- Rh14WGa (P4/mmm): ML-r²SCAN reflectance (650 nm) 77 %
- CaRhGe5 (P4/mmm): ML-r²SCAN reflectance (650 nm) 61 %
- Y6BiAs2Se3 (I-42d): ML-r²SCAN reflectance (650 nm) 18 %
- La4Ir3C5 (C2/m): ML-r²SCAN reflectance (650 nm) 44 %
- Nd2Zr3Al3V2B4 (P-1): ML-r²SCAN reflectance (650 nm) 51 %
- LiCa2Co2Ge (P6_3/m): ML-r²SCAN reflectance (650 nm) 50 %
- Y6Sb5Se (C2/m): ML-r²SCAN reflectance (650 nm) 38 %
- Ca2Cu2PdPt3 (Cmcm): ML-r²SCAN reflectance (650 nm) 58 %
- Ca3CuSi3 (C2/m): ML-r²SCAN reflectance (650 nm) 40 %
- LaYAg2Ge2 (P3m1): ML-r²SCAN reflectance (650 nm) 58 %
- Mg6RhSe2 (P-62m): ML-r²SCAN reflectance (650 nm) 51 %
- SrLa2Zn6 (P6/mmm): ML-r²SCAN reflectance (650 nm) 66 %
- NdAuGa (P-62m): ML-r²SCAN reflectance (650 nm) 57 %
- In6Ge2Si (P-62m): ML-r²SCAN reflectance (650 nm) 78 %
- Li4P3 (Pnma): ML-r²SCAN reflectance (650 nm) 24 %
- YAuAl4In2 (R-3m): ML-r²SCAN reflectance (650 nm) 58 %